Estimates from a network trained on simulations for possibly hypothetical materials:

We ran ML-r²SCAN on tetragonal Li3In3Sb2Te2F2 (space group P-4m2) and found that its electronic permittivity by r2SCAN is 8.5.

We ran ML-r²SCAN+rVV10 and PBEsol+U on trigonal Fe2Al2S5 (space group P-3m1) and found that its electronic permittivity is 6.72.

We ran ML-r²SCAN on hexagonal PrP3O9·3H2O (space group P-6) and found that its electronic permittivity is 2.50.

We ran ML-r²SCAN on Cs3CuWSeS4 (space group P21/m) and found that its electronic permittivity is 3.88.

When monoclinic K8Zr3Ti9O32 (space group Pm) is calculated with ML-HSE, the electronic permittivity is 3.54.

We ran ML-r²SCAN on monoclinic Sr5CaCu12Si6Se24 (space group C2) and found that its electronic permittivity is 7.24.

We ran ML-HSE on SrUO4 (space group R-3m) and found that its electronic permittivity is 4.75.

We ran ML-HSE on Si4H6CuO6 (space group P21/c) and found that its electronic permittivity is 2.47.

We ran ML-HSE on orthorhombic ZnGaF5 (space group Immm) and found that its electronic permittivity is 2.12.

When rhombohedral Mn6Ru9I16Br8 (space group R3) is calculated with ML-HSE, the electronic permittivity is 5.77.

When trigonal SrPbTeO6 (space group P312) is calculated with ML-r²SCAN, the electronic permittivity by r2SCAN is 3.62.

When rhombohedral Sr4Se3O (space group R-3m) is calculated with ML-r²SCAN and r²SCAN+rVV10, the electronic permittivity is 4.54.

We ran ML-HSE on monoclinic Sr2MgTeN6 (space group C2/m) and found that its electronic permittivity is 5.23.

We ran ML-r²SCAN on monoclinic MgZnBe4N4 (space group C2/m) and found that its electronic permittivity is 4.78.

We ran ML-r²SCAN on tetragonal LiZnGaS3 (space group I-42d) and found that its electronic permittivity by r2SCAN is 4.85.

We ran ML-r²SCAN on rhombohedral Sr6MgHf(BO3)6 (space group R-3) and found that its electronic permittivity is 3.05.

When InAlTeS2 (space group Cc) is calculated with ML-r²SCAN, the electronic permittivity by r2SCAN is 6.11.

We ran ML-HSE on Li3Ac3Ti2MoS4O8 (space group P1) and found that its electronic permittivity is 5.29.

We ran ML-HSE on tetragonal Cd2Mn2OTe3 (space group P-4m2) and found that its electronic permittivity is 6.76.

When tetragonal Ba6AuIn7O16 (space group I-42d) is calculated with ML-r²SCAN, the electronic permittivity by r2SCAN is 4.47.

When orthorhombic Li2GeO3 (space group Cmcm) is calculated with ML-HSE, the electronic permittivity is 2.86.

We ran ML-HSE on Li4HgTeO6 (space group C2) and found that its electronic permittivity is 3.67.

We ran ML-r²SCAN on SrLaGa3O7 (space group Cmm2) and found that its electronic permittivity is 3.42.

When monoclinic HgSbS3 (space group P2_1/c) is calculated with ML-HSE, the electronic permittivity is 7.99.

When trigonal Sr3MgTaNbO9 (space group P3m1) is calculated with ML-HSE, the electronic permittivity is 3.99.

We ran ML-r²SCAN on trigonal MgNi7O8 (space group P3m1) and found that its electronic permittivity by r2SCAN is 5.32.

When orthorhombic Cs2O2H2SeCl4 (space group Cmc2_1) is calculated with ML-HSE, the electronic permittivity is 2.97.

We ran ML-HSE on monoclinic C21H17AsO (space group P2_1) and found that its electronic permittivity is 3.06.

When orthorhombic CaB2C6 (space group Amm2) is calculated with ML-r²SCAN, the electronic permittivity by r2SCAN is 10.8.

When Sr2GdSbO6 (space group Imm2) is calculated with ML-r²SCAN, the electronic permittivity is 3.73.

We ran ML-r²SCAN on AgNO3 (space group C2221) and found that its electronic permittivity is 3.33.

When Ni2SnO4 (space group Pbam) is calculated with ML-HSE06, on the structure from r²SCAN, the electronic permittivity in HSE06 is 4.34.